ML estimates for known or invented materials (not first-principles results):

When AsS2 [C2] (T = 300 K) is calculated with ML-r²SCAN+rVV10, the median phonon lifetime (heat-carrying modes) is 6 ps. When Ba2ZnBN3 [R32] (T = 300 K) is calculated with ML-DFT-r2SCAN, the median phonon lifetime (heat-carrying modes) is 7 ps. We ran ML-DFT-r2SCAN on Sr4La2NiSbO12 [C2/m] (T = 300 K) and found that its median phonon lifetime (heat-carrying modes) is 3.7 ps. When CoGa(BO3)2 [R-3] (T = 300 K) is calculated with ML-r²SCAN+U, the median phonon lifetime (heat-carrying modes) is 13 ps. When the barium silver tantalum oxide Ba4AgTa3O12 [Im-3m] (T = 300 K) is calculated with ML-DFT-r2SCAN, the median phonon lifetime (heat-carrying modes) is 1.4 ps. When the barium lutetium magnesium oxide Ba3Lu6Mg2O14 [I-4] (T = 300 K) is calculated with ML-DFT-r2SCAN, the median phonon lifetime (heat-carrying modes) is 14 ps. When RbTaO3 (rubidium tantalate) [R-3] (T = 300 K) is calculated with ML-r²SCAN+rVV10, the median phonon lifetime (heat-carrying modes) is 9 ps. When Cd7Fe3As3Rh14O39 [Fd-3m] (at 300 K) is calculated with ML-DFT-r2SCAN, the median phonon lifetime (heat-carrying modes) is 20 ps. We ran ML-DFT-r2SCAN on the tin molybdenum oxide SnMo2O8 [C2] (T = 300 K) and found that its median phonon lifetime (heat-carrying modes) is 9 ps. When SrMnAsF [P4/nmm] (T = 300 K) is calculated with ML-DFT-r2SCAN, the median phonon lifetime (heat-carrying modes) is 12 ps. When PCa(FeO3)F [P-62m] (T = 300 K) is calculated with ML-DFT-r2SCAN, the median phonon lifetime (heat-carrying modes) is 1.9 ps. When the actinium magnesium fluoride AcMg2F7 [P41212] (T = 300 K) is calculated with ML-DFT-r2SCAN, the median phonon lifetime (heat-carrying modes) is 7 ps. When the lanthanum scandium oxide LaSc3O6 [Ia-3] (T = 300 K) is calculated with ML-DFT-r2SCAN, the median phonon lifetime (heat-carrying modes) is 8 ps. When CeAsO4Cl [C2/m] (T = 300 K) is calculated with ML-DFT-r2SCAN, the median phonon lifetime (heat-carrying modes) is 6 ps. When wurtzite-derived Zn3MoN4 (T = 300 K) is calculated with ML-DFT-r2SCAN, the median phonon lifetime (heat-carrying modes) is 64 ps. We ran ML-r²SCAN+rVV10 on In2As2SeS2O4 [Cc] (T = 300 K) and found that its median phonon lifetime (heat-carrying modes) is 11 ps.